Estimates only: a machine-learned model predicted what each named method would give, and no value below is a calculation or measurement. Some random noise has been added.

Turning to the first-neighbour pair formed by Cl on the Si sublattice and Cl at an interstitial site in Si (Fd-3m) (remark: all defects neutral), the ML-estimated HSE06 pair binding energy amounts to 2.5 eV.
The neutral-pair binding energy (positive when the pair is more stable than its separate neutral parts) obtained with ML-estimated HSE06 for interstitial Cl next to substitutional In in silicon is 0.6 eV.
In ML-estimated HSE06, the capture energy (drop in energy on adding one neutral interstitial to the neutral cluster) associated with a single Zr interstitial bound to a complex of one vacancy and four In on adjoining lattice sites in Si is 1.04 eV.
Q: What is the ML-estimated HSE06 total association energy (energy released when the vacancy and all dopants come together, all species neutral) for a vacancy with one S and one N on neighbouring lattice sites in Si (Fd-3m)? A: about 5.4 eV.
When one N atom in place of a host Ge atom and the F-on-Si substitution in adjacent positions in the SiGe, ordered as zinc blende (the real alloy is random) lattice is treated with ML-estimated HSE06, the association energy (energy released on pairing, with all species neutral) is 2.4 eV.
For the nearest-neighbour configuration of the S interstitial and substitutional Mg on the Ge site in SiGe, ordered as zinc blende (the real alloy is random), ML-estimated HSE06 gives the neutral binding energy (referenced to the two isolated neutral defects, positive if pairing is favoured) as 2.2 eV.
If ML-estimated HSE06 is used for the nearest-neighbour configuration of Ti occupying one Ge site and the H interstitial in germanium, the resulting neutral complex binding energy is about 1.1 eV.
This section concerns the first-neighbour pair formed by the N-on-Si substitution and a single Ni atom replacing Si in SiGe, whose association energy (energy released on pairing, with all species neutral) in ML-estimated HSE06 is 1.2 eV.
